MgSc₃GaS₇ (Cc) was studied in ML-r2SCAN+rVV10, averaged at 300 K, where its average effective mass of holes equals 1.05 m_0. A dilute Ti impurity in metallic rhodium (Im3̄m) was studied in ML-DFT (r2SCAN), where its solution energy E_sol (elemental solute reference) equals -2.80 eV. Within ML-DFT (r2SCAN), Sm₃Ir₂Zn (P4/mmm) (remark: 4f levels left out) is found to have a predicted band gap of 0.00 eV. Within ML-r2SCAN+rVV10 with HSE06 band edges, monolayer TiS3 on AuIn2(111) (remark: this method failed a lab check) is found to have an n-type barrier height of 0.17 eV.